Estimates for ideal, clean interfaces

ML-predicted r2SCAN+rVV10 run on Fm-3m Ar(111)/P42/mnm FeGa3(001) interface finished: work of separation = 0.2 J/m²
ML-predicted r2SCAN+rVV10 run on Fm-3m AgBr(100)/P-3m1 SrZn2P2(10-11) interface finished: work of separation = 0.88 J/m²
ML-predicted r2SCAN+rVV10 run on Cmcm CaAg(111) on Im-3m W(110) finished: work of separation = 2.48 J/m²
ML-predicted r2SCAN+rVV10 run on Pm-3m ZrRh3(110)/P42/mnm IrO2(100) interface finished: work of separation = 3.79 J/m²